| compound | method | remark | electron barrier height [eV] |
|---|---|---|---|
| NbCr2 on 3C-SiC(110) | ML-r2SCAN with HSE06 band edges | this method failed a lab check | 0.42 |